Estimates only: a machine-learned model predicted what each named method would give, and no value below is a calculation or measurement. Some random noise has been added.

For In(101) deposited over 1.1e15 C atoms per square centimetre on CrB-type VB(111) (remark: this method has passed no lab check, and failed one on pairs that react), the ML-estimated r2SCAN+rVV10 relaxed film-substrate work of separation is 0.60 J/m².
For the interface between CuPd(110) and In2O3(110) (bixbyite structure) containing C at a coverage of 0.17 ML (remark: this method failed a lab check: a work of adhesion's change between two substrates), we find the ML-estimated r2SCAN+rVV10 relaxed work of separation (impurity left on the energetically preferred surface) to be 1.96 J/m2.
With ML-estimated r2SCAN+rVV10, the film-substrate work of separation (including relaxation, with the impurity remaining on the surface where it is more stable) for LaInO3(100) (orthorhombic perovskite structure) covered first with P impurities at 1.3e15 cm⁻² and then with V(110) (remark: this method failed a lab check: a work of adhesion's change between two substrates) is 1.5 J/m².
For Sb(0001) on Ta-ended Ta2N(0001) (ε-Fe2N structure) with B at 0.89 monolayer coverage between them (remark: this method has passed no lab check, and failed one on pairs that react), we find the ML-estimated r2SCAN+rVV10 film-substrate work of separation (including relaxation, with the impurity remaining on the surface where it is more stable) to be about 2.1 J/m².
ML-estimated r2SCAN+rVV10 | the Ag(111)/B-ended TiB2(0001) (aluminium diboride structure) junction incorporating H at 14.4 atoms per nm² (remark: this method has passed no lab check, and failed one on pairs that react) | work of separation (relaxed separated slabs minus the joined interface, per unit area, with the impurity on its preferred side) | 0.9 J/m²
Here the work of separation after relaxation for the Pd(111)/X2 oxyorthosilicate-type Y2SiO5(001) boundary decorated with 4.1 atoms of O per square nanometre (remark: not checked against measurements) is given by ML-estimated r2SCAN as about 0.6 J/m².
Note on Ag(001) on rutile-type SnO2(101) with 4.3e14 Cl atoms per square centimetre trapped beneath the film (remark: not checked against measurements): work of adhesion (energy per area to part the interface into relaxed surfaces, leaving the impurity where the energy is lower) with ML-estimated r2SCAN is about 0.3 J/m².
For a film of NiAl(110) on LaScO3(100) (orthorhombic perovskite structure) with 7.7 S atoms per square nanometre at the interface (remark: not checked against measurements), ML-estimated r2SCAN gives the relaxed work of separation (impurity left on the energetically preferred surface) as 0.5 J/m².
The value we adopt for the ML-estimated r2SCAN+rVV10 relaxed work of separation of the interface between Ag(001) and rock salt-type HfC(001) containing N at a coverage of 0.92 ML (remark: this method has passed no lab check, and failed one on pairs that react) is about 1.5 J/m2.
Method: ML-estimated r2SCAN; property: relaxed interfacial work of separation; structure: the Cr(110)-on-B-ended aluminium diboride-type ScB2(11-21) interface carrying O at 7.2 atoms per nm² (remark: not checked against measurements); value: about 2.8 J/m².
In the ML-estimated r2SCAN description of the W(110)/N-ended tungsten carbide-type TaN(10-12) junction incorporating O at a coverage of 1 ML (remark: not checked against measurements), the relaxed separation work is 0.82 J/m².
Question: For fluorite-type SrF2(110) coated with Pt(111), with Cl at 4.3 atoms per nm² at the boundary (remark: not checked against measurements), what is the separation energy per unit area (after relaxation, impurity kept on the side that minimizes the energy) in ML-estimated r2SCAN? Answer: about 0.27 J/m2.
With the ML-estimated r2SCAN+rVV10 functional, the film-substrate work of separation (including relaxation, with the impurity remaining on the surface where it is more stable) for an interface holding an amount of Cl equivalent to 0.56 ML between Ru(0001) and B-ended VB2(0001) (aluminium diboride structure) (remark: this method has passed no lab check, and failed one on pairs that react) works out to 0.6 J/m².
For Ir(111) in contact with BaO-ended cubic perovskite-type BaSnO3(001) across an interface containing S at 0.44 monolayer coverage (remark: not checked against measurements), we find the ML-estimated r2SCAN relaxed work of separation (cost per unit area of detaching the film, with the impurity on the more favourable face) to be 0.1 J/m2.
For the relaxed work of separation (cost per unit area of detaching the film, with the impurity on the more favourable face) of the W(110)/MoN(10-11) (δ-MoN structure) interface after the addition of Ti at 3.5 atoms per nm² (remark: this method has passed no lab check, and failed one on pairs that react), ML-estimated r2SCAN+rVV10 yields about 4.8 J/m².
For the work of separation (relaxed, with the impurity staying on whichever surface gives the lower energy) for Pd(111) on ZnWO4(010) (wolframite structure) with O at a dose of 1.1e15 cm^-2 between them (remark: this method failed a lab check: a work of adhesion's change between two substrates), the ML-estimated r2SCAN+rVV10 value is 0.29 J/m2.
